formula, symmetry, method, result
BaMnZnS3, Cmcm, ML-r²SCAN, cohesion energy 4.07 eV atom⁻¹
tellurium trioxide, Pc, ML-r2SCAN+rVV10 and r2SCAN, polaron binding energy for holes 329 meV